Surrogate-model predictions

baddeleyite-type HfO2, Hf-site Sr paired with Hf-site Cd by ML-predicted HSE -> association energy (Cd_Hf (q = 0) + Sr_Hf (q = +1) -> (Cd_Hf–Sr_Hf) (q = +1), energy released on pairing) 0.86 eV
2H-WSe2, W-site Zn paired with W-site Re by ML-HSE -> association energy (neutral defects, energy released on pairing) 1.37 eV
rutile GeO2, Ge monovacancy paired with a Ge monovacancy by surrogate HSE (remark: shallow levels aren't counted) -> (3−/4−) CTL above the VBM 2.27 eV
diamond cubic Si (Fd-3m, #227), vanadium interstitial paired with a substitutional P dopant by ML-predicted HSE (remark: shallow levels aren't counted) -> (2+/+) CTL above the VBM 0.49 eV
hexagonal GaN, Ni interstitial paired with a Fe interstitial by ML-HSE -> association energy (Fermi energy at the conduction band edge, energy released on pairing) 0.41 eV
fcc Ir (Fm-3m, #225), vacancy-mediated F diffusion on the Ir sublattice by estimated r²SCAN -> migration barrier 1.52 eV
β-Si3N4 (P63/m, #176), interstitial P (P_i) diffusion, q=+3 by estimated HSE -> migration barrier 0.72 eV
cubic BAs (F-43m), interstitial Na next to interstitial Ni by ML-predicted HSE -> association energy (neutral defects, energy released on pairing) 0.13 eV
anatase TiO2 (I41/amd), F on O's site next to interstitial Cl by ML-HSE -> association energy (F_O (q = +1) + Cl_i (q = +1) -> (F_O–Cl_i) (q = +2), energy released on pairing) 0.02 eV
α-quartz SiO2 (P3221, #154), Si-site P paired with Si-site Ge by ML-HSE (remark: shallow levels aren't counted) -> (+/−) CTL below the CBM 2.26 eV
beta-Ga2O3, F interstitial paired with O-site S by ML-predicted HSE (remark: shallow levels aren't counted) -> (4+/3+) CTL above the VBM 0.64 eV
α-Al2O3 (R-3c), Be on Al's site next to Si on Al's site by ML-HSE -> association energy (Fermi energy at the valence band edge, energy released on pairing) -0.44 eV
cubic diamond (C), Cr interstitial paired with a substitutional As dopant by estimated HSE (remark: shallow levels aren't counted) -> (3+/2+) CTL above the VBM 0.65 eV
diamond-cubic Ge (Fd-3m, #227), substitutional S dopant paired with a substitutional P dopant by surrogate HSE -> association energy (P_Ge (q = +1) + S_Ge (q = 0) + 2 e⁻ -> (P_Ge–S_Ge) (q = -1), energy released on pairing) 0.94 eV
zincblende GaSb (F-43m, #216), interstitial P (P_i) diffusion, q=-1 by ML-HSE -> migration barrier 0.84 eV
4H-SiC (P63mc, #186), C-site Te paired with Si-site Fe by ML-predicted HSE (remark: shallow levels aren't counted) -> (+/0) CTL above the VBM 1.95 eV
zincblende ZnTe, Zn-site Hf paired with Te-site Cl by ML-HSE -> association energy (Cl_Te (q = +1) + Hf_Zn (q = 0) -> (Cl_Te–Hf_Zn) (q = +1), energy released on pairing) 0.79 eV
tungstenite (WS2) (P63/mmc, #194), S monovacancy paired with S-site Ga by estimated HSE (remark: shallow levels aren't counted) -> (0/−) CTL above the VBM 0.76 eV
wurtzite AlN (P63mc, #186), C interstitial paired with Al-site Nb by ML-estimated HSE (remark: shallow levels aren't counted) -> (−/2−) CTL above the VBM 4.81 eV
zincblende InP (F-43m, #216), P-site Te paired with P-site O by surrogate HSE -> association energy (O_P (q = 0) + Te_P (q = +1) -> (O_P–Te_P) (q = +1), energy released on pairing) 0.19 eV
wurtzite ZnO (P63mc), Cu on Zn's site next to interstitial vanadium (V, which isn't a vacancy) by surrogate HSE (remark: shallow levels aren't counted) -> (2+/+) CTL above the VBM 1.72 eV
zincblende GaAs, As-site Si paired with Ga-site Cd by ML-HSE (remark: shallow levels aren't counted) -> (−/2−) CTL above the VBM 0.53 eV
garnet Al5Y3O12 (Ia-3d, #230), interstitial Pd (Pd_i) diffusion, q=+2 by ML-r²SCAN -> migration barrier 0.95 eV
bixbyite Y2O3 (Ia-3, #206), vacancy-mediated Cl diffusion on the O sublattice, q=+1 by ML-estimated r²SCAN -> migration barrier 2.67 eV
rocksalt TiN (Fm-3m, #225), vacancy-mediated W diffusion on the N sublattice by surrogate r²SCAN -> migration barrier 4.11 eV
SnO2 (P42/mnm), In migration by the interstitial mechanism, rutile, charge +1 by estimated HSE -> migration barrier 0.57 eV
rhombohedral perovskite AlLaO3, O monovacancy paired with Al-site Sn by ML-predicted HSE -> association energy (Sn_Al (q = +1) + V_O (q = +2) -> (Sn_Al–V_O) (q = +3), energy released on pairing) -0.29 eV
ordered Hf0.5Zr0.5O2 (Pc, #7), Hf-site Si paired with Zr-site Ge, an ordered alloy by ML-HSE -> association energy (Ge_Zr (q = 0) + Si_Hf (q = 0) -> (Ge_Zr–Si_Hf) (q = 0), energy released on pairing) 0.55 eV
Si2N2O (Cmc21, #36), Li interstitial paired with a Cu interstitial by ML-HSE -> association energy (Cu_i (q = +2) + Li_i (q = +1) -> (Cu_i–Li_i) (q = +3), energy released on pairing) -1.19 eV
monoclinic ZrO2 (P21/c, #14), Zr-site La paired with O-site I by estimated HSE -> association energy (I_O (q = +1) + La_Zr (q = -1) -> (I_O–La_Zr) (q = 0), energy released on pairing) 0.71 eV
zincblende AlAs, N interstitial paired with an As self-interstitial by ML-estimated HSE -> association energy (As_i (q = -1) + N_i (q = -1) -> (As_i–N_i) (q = -2), energy released on pairing) 0.23 eV
CuAu-I ordered In0.5Ga0.5As (P-4m2, #115), As-site I paired with Ga-site Al, an ordered alloy by surrogate HSE -> association energy (neutral defects, energy released on pairing) -0.04 eV